Rough figures, taken from calculations and perturbed at random.

System: the InAs/GaSb(001) heterojunction with an interfacial Mn_Ga defect (1.33×10¹⁴ per cm²); functional: approximate r2SCAN meta-GGA; dopant energy at the interface relative to that in bulk GaSb: about 0.02 eV.
Next is the AlAs/GaAs(001) heterojunction with an interfacial P_As defect (1.56×10¹⁴ per cm²), where approximate HSE06 hybrid DFT puts the dopant energy at the interface relative to that in bulk AlAs at about -0.01 eV.
If you need the dopant energy at the interface relative to that in bulk InP for Se in place of As or P at the interface of In0.5Ga0.5As on InP(001) (0.72×10¹⁴ per cm²), approximate r2SCAN meta-GGA gives about 0.03 eV.
In the approximate r2SCAN meta-GGA description of Si replacing Al or Ga at the interface of AlAs grown on GaAs(001) (0.78×10¹⁴ per cm²), the dopant energy at the interface relative to that in bulk AlAs is -0.11 eV.
The approximate r2SCAN meta-GGA dopant energy at the interface relative to that in bulk GaP for interstitial bromine at the interface of GaP grown on (001)-oriented silicon (0.84×10¹⁴ per cm²) is about -0.22 eV.
As for Cl_i at the In0.5Al0.5As/In0.5Ga0.5As(001) heterointerface (1.44×10¹⁴ per cm²), the dopant energy at the interface relative to that in bulk In0.5Ga0.5As with approximate HSE06 hybrid DFT comes out at -0.2 eV.
The approximate r2SCAN meta-GGA prediction for the dopant energy at the interface relative to that in bulk GaAs of Cu as an interstitial at the interface of Al0.25Ga0.75As on GaAs(001) (1.56×10¹⁴ per cm²) is -0.15 eV.
Estimated dopant energy at the interface relative to that in bulk GaN for the In0.25Ga0.75N/GaN(0001) heterojunction with an interfacial S_N defect (0.95×10¹⁴ per cm²) (approximate r2SCAN meta-GGA): about -0.66 eV.
Applied to F as an interstitial at the interface of In0.5Al0.5As on InP(001) (0.72×10¹⁴ per cm²), approximate r2SCAN meta-GGA gives the dopant energy at the interface relative to that in bulk In0.5Al0.5As as -0.02 eV.
Checked the approximate r2SCAN meta-GGA dopant energy at the interface relative to that in bulk In0.5Ga0.5P for an interfacial Zn impurity occupying the Al, Ga or In site in the In0.5Al0.5P-on-In0.5Ga0.5P(001) heterostructure (1.55×10¹⁴ per cm²) and got 0.1 eV.
With exchange and correlation described by approximate r2SCAN meta-GGA, the dopant energy at the interface relative to that in bulk Al0.25Ga0.75As for Ge replacing Al or Ga at the interface of Al0.25Ga0.75As grown on GaAs(001) (1.56×10¹⁴ per cm²) is about 0.07 eV.
The dopant energy at the interface relative to that in bulk Si0.5Ge0.5 that approximate r2SCAN meta-GGA assigns to Si0.5Ge0.5 on Ge(001) with a substitutional Bi impurity (Ge or Si site) at the interface (1.55×10¹⁴ per cm²) (remark: the alloy is an ordered stand-in) is about 0.00 eV.
Based on approximate r2SCAN meta-GGA, the segregation energy from bulk Si for interstitial fluorine at the interface of Si0.5Ge0.5 grown on (111)-oriented silicon (0.65×10¹⁴ per cm²) (remark: the alloy is an ordered stand-in) is estimated at about 0.00 eV.
With exchange and correlation described by approximate r2SCAN meta-GGA, the segregation energy from bulk Ge for Te in place of Ge or Si at the interface of Ge on Si(110) (0.8×10¹⁴ per cm²) is 0.0 eV.
What does approximate r2SCAN meta-GGA give for the segregation energy from bulk Si of Cu as an interstitial at the interface of Si0.5Ge0.5 on Si(111) (1.95×10¹⁴ per cm²) (remark: another sort of site lies lower; the alloy is an ordered stand-in)? about -0.1 eV.
Method: approximate r2SCAN meta-GGA; property: segregation energy from bulk Si; structure: Zn_Ge or Zn_Si at the interface between Si and the Si0.75Ge0.25(001) substrate (1.66×10¹⁴ per cm²) (remark: the alloy is an ordered stand-in); value: -0.30 eV.
